{"compound": "KLaTeSe", "space_group": "R3m", "system": "absolute temperature 300 K", "method": "ML-DFT (r2SCAN)", "lattice thermal conductivity without isotope scattering [W m⁻¹ K⁻¹]": 2.6}
{"compound": "1L InSe contacted by Mo (100)", "method": "ML-r2SCAN+rVV10 with HSE06 band edges", "remark": "this method failed a lab check", "φ_Bn [eV]": 1.1}
{"compound": "W2Be5B4", "space_group": "Fmmm", "system": "(133) surface", "method": "ML-DFT-PBEsol", "surface energy [J/m²]": 2.0}
{"compound": "F solute in hcp Co at 650 K", "method": "ML-DFT (r2SCAN)", "free energy of solute segregation to grain boundaries [eV]": -1.1}
{"compound": "ZrY3Sr4", "space_group": "P4/mmm", "method": "ML-DFT (r2SCAN)", "ω_p [eV]": 1.8}
{"compound": "Cu8CoO6", "space_group": "P6_3cm", "method": "ML-r2SCAN+U", "electron effective mass m* [m0]": 2.0}
{"compound": "amorphous Ni82Si12Pb6 oxide", "method": "ML-r2SCAN with HSE06's shift", "remark": "a learned potential made the glass; this method failed a lab check", "estimated Tauc gap energy E_T [eV]": 3.9}
{"compound": "γ-LiBO2", "system": "Si dopant on a B site", "method": "ML-r2SCAN with HSE06 band edges", "remark": "further charges may be stable", "ε(0/1+) − E_v [eV]": 7.3}
{"compound": "MgSnO3", "space_group": "R-3", "system": "(01-12) facet, from the bulk band edges", "method": "ML-DFT (r2SCAN)", "valence band maximum below the vacuum level [eV]": 6.9}
{"compound": "Sr5In2Ni6", "space_group": "Pbam", "system": "(120) facet", "method": "ML-r2SCAN+rVV10", "WF [eV]": 2.8}
{"compound": "KCdBr3", "space_group": "Pnma", "system": "(001) facet, from the bulk band edges", "method": "ML-r2SCAN+rVV10", "valence band maximum below the vacuum level [eV]": 7.1}
{"compound": "EuF3", "space_group": "R-3c", "system": "(11-23) surface, from the bulk band edges", "method": "ML-hybrid DFT (HSE06)", "valence band maximum below the vacuum level [eV]": 9.9}
{"compound": "Ta2O6(NO)", "space_group": "P4mm", "method": "ML-r2SCAN+rVV10", "formation energy [eV per atom]": -2.1}
{"compound": "CsNiPaTe3", "space_group": "P4mm", "method": "ML-HSE06 with spin-orbit coupling where it matters, averaged at 300 K, over all directions", "direction-averaged hole mass from HSE06 [m0]": 1.4}
{"compound": "PrRu2Si2", "space_group": "I4/mmm", "system": "(110) facet", "method": "an ML model of the study of adsorption in HSE06 (starting from r2SCAN's structures)", "adsorption energy E_ads of H at the HSE06 level [eV]": -0.8}
{"compound": "cubic CdSe (100) on half-Heusler NbFeSb (110)", "method": "ML-r2SCAN+rVV10 with HSE06 band edges", "valence band offset (film relative to the substrate) [eV]": -0.8}
{"compound": "non-crystalline Ta0.71Ge0.16Nb0.13O2.42", "method": "ML-r2SCAN+rVV10", "remark": "a learned potential made the glass", "formation energy per atom (E_form) [eV per atom]": -2.8}
{"compound": "monolayer GeSe on Os(10-10)", "method": "ML-r2SCAN+rVV10", "work per unit area to rigidly separate the interface [J/m²]": 3.7}
{"compound": "Al0.3125Ga0.6875As/GaP on GaAs(110)", "method": "ML-HSE06 with spin–orbit coupling", "remark": "this method failed a lab check", "conduction band offset (second layer relative to the first layer) [eV]": -0.1}
{"compound": "GaAlTiO5", "space_group": "Pnma", "system": "neutral vacancy on the Ti sublattice, under titanium-rich conditions", "method": "ML-DFT (r2SCAN)", "defect formation energy [eV]": 14.8}
{"compound": "KB4CN3", "space_group": "P-6m2", "system": "(0001) facet", "method": "ML-DFT (r2SCAN)", "surface energy [J/m²]": 0.4}
{"compound": "BaSr7Ge8S21O3", "space_group": "Pc", "system": "absolute temperature 300 K", "method": "ML-DFT (r2SCAN)", "lattice thermal conductivity without isotope scattering [W m⁻¹ K⁻¹]": 0.5}
{"compound": "Y16AsP3Se8S4", "space_group": "P3", "system": "migration of the S vacancy, path: the easiest", "method": "ML-r2SCAN on a learned potential's paths", "activation energy for migration [eV]": 3.0}
{"compound": "non-crystalline AlSiYBOxNy (Al:Si:Y:B = 58:32:5:5, O:N = 85:15)", "method": "ML-DFT (r2SCAN)", "remark": "a learned potential made the glass", "static relative permittivity ε_r": 8}